These calculated values have been blurred a little, so none is exact

cubic BN (space group #216), interstitial gold (Au_i) diffusion, zinc-blende, singly negative
functional: approximate r2SCAN meta-GGA
E_m (3D): 5.51 eV

orthorhombic Si2N2O (space group #36), interstitial chlorine (Cl_i) diffusion, orthorhombic, singly positive
functional: approximate r2SCAN meta-GGA
E_m along [0 0 1]: 0.7 eV

tetragonal TiO2 (space group #136), diffusion of titanium-site hafnium via titanium vacancies, rutile, net charge -4
functional: approximate r2SCAN meta-GGA
E_m along [0 0 1]: 2.4 eV

SiC (space group P63mc), Al migration by the vacancy mechanism, 4H, on Si's site, paired with a vacancy of Si, charge -2, unpaired electrons: 3
functional: approximate r2SCAN meta-GGA
remark: The lowest form has the vacancy as far from the guest as the definition allows, so they may repel, and be kept together only by the definition; If the spin changes on the way, to 1 unpaired electrons, the barrier in r2SCAN could be as low as 3.64 eV
energy barrier for migration within the (0 0 1) plane: 3.55 eV